ML estimates (not simulated directly)

Formula, Space group, Case, Theory, Remark, Result
Y8BSe4S3, Cm, -, ML-DFT (r2SCAN), -, energy of the lowest-lying plasmon 16.9 eV
"Zr3In on Si(001), with segregated B", -, -, ML-r2SCAN with HSE06 band edges, this method failed a lab check, barrier height ΦBp 0.86 eV
MgCoMoO4, Imma, -, ML-r2SCAN+U, -, equivalent Debye temperature for the first phonon frequency moment 726 K
Sr3GeO, Pnma, -, ML-DFT (r2SCAN), -, effective mass of the hole polaron 0.208 m_0
CoGa2Te4, I-4, -, ML-r2SCAN+rVV10, -, elastic stiffness C33 58 GPa
Co (0001) on top of C-terminated MoC (0001), -, -, ML-r2SCAN+rVV10, this method failed a lab check, "effective work of adhesion min(W_sep, 2γ_metal) 5.3 J/m²"
UPdCuAl, F-43m, -, ML-DFT (r2SCAN), -, volume-normalised absorption cross-section of a small spherical particle in water over 400–700 nm 18.8 μm²/μm³
Gd3O4Cl, C2/c, -, ML-r2SCAN shifted to the HSE06 gap, -, η_max of an ideal 0.5 μm thick solar cell (direct transitions only) 0.0 %
Rb2ZnGeSe2S2, P21/c, -, ML-DFT (r2SCAN), -, Frohlich coupling strength for holes 4.0
VCr2As, P42/mmc, -, ML-DFT (r2SCAN), -, lowest plasma frequency ωp 2.94 eV
RbReCl8, P4/nmm, -, ML-r2SCAN shifted to the HSE06 gap, -, n(589 nm) 2.60
Ba6Y2Ga4O15, Cc, -, ML-r2SCAN shifted to the HSE06 gap, -, Δn(λ → ∞) 0.0210
AgBe4VO7, P63mc, -, ML-r2SCAN shifted to the HSE06 gap, -, predicted absorption edge offset above Eg 0.089 eV
ZnAlSbS, R3m, -, ML-r2SCAN+rVV10 and r2SCAN, -, "maximum clamped-film piezoelectric constant e31,f 0.117 C m⁻²"
cubic LuMg (110)/cubic LaNi2 (110) junction, -, -, ML-r2SCAN+rVV10, -, contact potential difference 0.91 eV
Cs2SiSeS4, P1, -, ML-r2SCAN+rVV10 shifted to the HSE06 gap, -, lowest photon energy with direct absorption coefficient α_dir ≥ 10 μm⁻¹ 3.81 eV
MgZn3Se4, P-4m2, "neutral selenium vacancy, Se-rich", ML-r2SCAN+rVV10, -, ΔM_tot 0.00 Bohr magnetons
La3Ni2Zn9, Immm, -, ML-DFT (r2SCAN), -, interband imaginary permittivity ε″ at 1.25 eV 32.8
NaMgN, P4/nmm, -, ML-r2SCAN + spin-orbit coupling, -, spin-splitting parameter α of the valence band 0.0000 eV Å
TePdSb2, Cmcm, -, ML-DFT (r2SCAN), -, cohesion energy 3.10 eV/atom
La4TaZn10Sn2W, Cmcm, -, ML-DFT (r2SCAN), -, interband imaginary permittivity ε″ at 2 eV 23.4
Ra3SrSn4O12, Pm-3m, -, ML-DFT (r2SCAN), -, mass-specific isochoric heat capacity at 298 K 0.295 J g⁻¹ K⁻¹
Cu8Ga2Al, C2/m, -, ML-DFT (r2SCAN), -, energy of the lowest-lying plasmon 15.1 eV
Cs2CoSe2, Ibam, -, ML-r2SCAN+rVV10 and HSE06, -, maximum IR mode intensity 218 km/mol